Estimated by a model fitted to DFT

Q: What does surrogate r2SCAN+rVV10 give for a tetragonal Nb4O5(100)/hexagonal Nb2AlC(0001) stack?
A: The work of interfacial separation is 3.8 J m-2.

Q: What does surrogate r2SCAN+rVV10 give for a cubic Ir(110)/hexagonal ZrB2(10-11) stack?
A: The work of interfacial separation is 5.1 J m-2.

Q: What does surrogate r2SCAN+rVV10 give for a cubic Tl2PtCl6(100)/tetragonal HgI2(001) stack?
A: The work of interfacial separation is 0.1 J m-2.

Q: What does surrogate r2SCAN+rVV10 give for a tetragonal MnO2(100)/SiC(100) (F-43m) stack?
A: The work of interfacial separation is 4.2 J m-2.

Task: estimate the surrogate r2SCAN+rVV10 result for a tetragonal Ni3P(101)/η′-Cu6Sn5(110) stack.
Answer: work of interfacial separation 2.6 J m-2

Task: estimate the surrogate r2SCAN+rVV10 result for a β-W(100)/cubic HfB12(110) stack.
Answer: work of interfacial separation 6.1 J m-2

Q: What does surrogate r2SCAN+rVV10 give for Cmcm HfSi2(010) on I41/amd BaCu2O2(001) (remark: this method failed a lab check: work of separation)?
A: The work of interfacial separation is 2.3 J m-2.

Q: What does surrogate r2SCAN+rVV10 give for a hexagonal La(0001)/tetragonal TaO2(101) stack?
A: The work of interfacial separation is 2.1 J m-2.

Q: What does surrogate r2SCAN+rVV10 give for Pm-3m TiRu(110) on Fm-3m Pd(100)?
A: The work of interfacial separation is 4.9 J m-2.

Q: What does surrogate r2SCAN+rVV10 give for Nb(110) on WSi2(001) (molybdenum disilicide structure) (remark: this method has passed no lab check, and failed one on pairs that react)?
A: The work of separation (WoS) is 4.4 J m-2.

Q: What does surrogate r2SCAN+rVV10 give for a hexagonal Tm(10-11)/ε-Cu15Si4(110) stack?
A: The work of interfacial separation is 3.3 J m-2.

Task: estimate the surrogate r2SCAN+rVV10 result for a hexagonal Zn(0001)/hexagonal ScAl3C3(0001) stack (remark: this method failed a lab check: work of separation).
Answer: work of interfacial separation 1.9 J m-2

Q: What does surrogate r2SCAN+rVV10 give for the MgSiN2(100)/TiAl(101) interface (remark: this method failed its lab check)?
A: The work of separation (WoS) is 2.6 J m-2.

Task: estimate the surrogate r2SCAN+rVV10 result for a monoclinic MgV2O6(10-1)/rhombohedral MgTiO3(0001) stack.
Answer: work of interfacial separation 0.7 J m-2

Task: estimate the surrogate r2SCAN+rVV10 result for an orthorhombic Ag3PS4(010)/hexagonal ZnS(10-10) [4H polytype] stack.
Answer: work of interfacial separation 0.5 J m-2

Q: What does surrogate r2SCAN+rVV10 give for a fcc Au(110)/α-Al(110) stack?
A: The work of interfacial separation is 3.2 J m-2.